These calculated values have been blurred a little, so none is exact

| Crystal | Symmetry | System | Theory | Remark | Result |
|---|---|---|---|---|---|
| wurtzite ZnO | - | Na interstitial [+1] | approximate HSE06 | - | hopping barrier for long-range diffusion (within the (0 0 1) plane) 0.91 eV |
| La2O3 | - | Ta(i) carrying total charge +5, hexagonal | approximate HSE06 | - | migration enthalpy (within the (0 0 1) plane) 2.12 eV |
| bixbyite Sc2O3 | - | N interstitial in the -3 charge state | approximate r2SCAN | In r2SCAN a form with the displaced host atom further from the guest, or the host further rearranged, lies up to 0.3 eV below the lowest compact form | migration enthalpy (in all three dimensions) 2.3 eV |
| LaAlO3 | - | interstitial Pt atoms [+2], rhombohedral | approximate r2SCAN | - | migration enthalpy (in all three dimensions) 3.53 eV |
| α-Al2O3 | - | interstitially diffusing Br, q = -1 | approximate r2SCAN | - | migration enthalpy (in all three dimensions) 1.93 eV |
| CaF2 | Fm-3m | migration of interstitial Ag, fluorite-type, charge 0, unpaired electrons: 1 | approximate r2SCAN | - | diffusion barrier (in all three dimensions) 1.25 eV |
| germanium | - | Se_Ge with a neighbouring V_Ge, q = -2 | approximate r2SCAN | - | energy barrier for diffusion (excluding formation) (in all three dimensions) 1.44 eV |
| 4H-SiC | - | S substituting Si and migrating via a Si vacancy with charge +1, unpaired electrons: 1 | approximate HSE06 | - | migration barrier (within the (0 0 1) plane) 6.21 eV |
| ZnS | F-43m | Ca migration by the vacancy mechanism, zinc-blende, on Zn's site, paired with a vacancy of Zn, charge -2 | approximate HSE06 | The r2SCAN search in 216 sites also met a path whose top is at only about 1.3 eV | long-range migration barrier (in all three dimensions) 1.04 eV |
| WS2 | P63/mmc | interstitial Ga diffusion, bulk 2H, charge +1 | approximate r2SCAN | r2SCAN's barrier changed by -0.15 eV from the smaller supercell to the larger, so it may not be converged in the cell's size | migration enthalpy (within the (0 0 1) plane) 1.73 eV |
| quartz-type GeO2 | - | Sn in interstitial configuration carrying total charge +4 | approximate HSE06 | r2SCAN's barrier changed by -0.35 eV from the smaller supercell to the larger, so it may not be converged in the cell's size | rate-limiting migration barrier (along [0 0 1]) 1.2 eV |
| In2O3 | Ia-3 | interstitial antimony diffusion, bixbyite, charge +3 | approximate r2SCAN | In r2SCAN a form with the displaced host atom further from the guest, or the host further rearranged, lies up to 0.4 eV below the lowest compact form | hopping barrier for long-range diffusion (in all three dimensions) 1.28 eV |